Output of a DFT surrogate for real and hypothetical materials (not first-principles results)

Compound & Space group & System & Theory & Migration energy barrier [eV] \\
\hline
Hf₂Cr₃Co₁₅Ni₇ & P1 & Niᵢ diffusion, path: the easiest & ML-r2SCAN on a learned potential's paths & 0.46 \\
CdInPSe & R3m & Cd migration by the vacancy mechanism, charge: 2, path: the easiest & ML-r2SCAN+rVV10 on a learned potential's paths & 0.99 \\